Machine-learned estimates follow: all values approximate what the named method would give, and none is a calculation or measurement. Some random noise has been added.

The predicted bulk-to-interface transfer energy (dopant energy at the best interface site minus that in the semiconductor) for the Ni interstitial at the Sr/Ge(100) interface (remark: an idealized interface), using ML-estimated DFT (r2SCAN), is -1.3 eV.
Estimated total neutral-cluster binding energy for a dopant-vacancy complex of composition Zn4V in diamond-cubic Ge (Fd-3m) (ML-estimated hybrid DFT (HSE06)): 3.5 eV.
Note that the ML-estimated DFT (r2SCAN) interface segregation energy for the Co interstitial at an interface site in the Sb/Ge(110) stack (remark: an idealized interface) is -1.44 eV.
We consider 1L MoSe2 containing substitutional C on the Se site and an adsorbed N atom as nearest neighbours, for which the ML-estimated hybrid DFT (HSE06) binding energy (cost of moving the two defects far apart, all species neutral) is 2.64 eV.
For the work of separation (relaxed, with the impurity staying on whichever surface gives the lower energy) of the Bi(0001)/YB6(111) junction incorporating S at 0.43 monolayer coverage (remark: this method has passed no lab check, and failed one on pairs that react), ML-estimated r2SCAN+rVV10 yields about 0.5 J/m^2.
With exchange and correlation described by ML-estimated DFT (r2SCAN), the dopant segregation energy (best interface site relative to the semiconductor interior, negative if the interface is preferred) for interstitial Pd at the interface of Pt2Ge (Fe2P type) on Si(100) (remark: an idealized interface) is -1.11 eV.
Turning to Al on Ge's site next to interstitial Au in zinc-blende SiGe (F-43m, an ordered alloy), the ML-estimated hybrid DFT (HSE06) pair binding energy (isolated defects minus complex) for neutral pair from neutral constituents amounts to about 1.07 eV.
ML-estimated hybrid DFT (HSE06) interstitial detachment energy (cost of moving the added interstitial far from the cluster, all species neutral) for a single Cu interstitial attached to a complex of one vacancy and two Sb on adjoining lattice sites in diamond-cubic germanium: 3.2 eV.
In the ML-estimated hybrid DFT (HSE06) description of the Zn-F pair (Zn$_{\mathrm{i}}$–F$_{\mathrm{i}}$) in zinc-blende Si$_{0.5}$Ge$_{0.5}$ (an ordered alloy), the binding energy E$_b$ (neutral pair from neutral constituents, isolated defects minus complex) is 0.9 eV.
For Br at a substitutional site complexed with Na at an interstitial site in diamond cubic silicon, the binding energy E_b (positive means attraction) for neutral defects expected from ML-estimated hybrid DFT (HSE06) is 1.4 eV.
